Estimates from a network trained on simulations for materials that may not exist (not first-principles results)

At the ML-r2SCAN+rVV10 shifted to the HSE06 gap level, AgTlMgSe3 [Cm] shows a long-wavelength index of refraction of 2.77.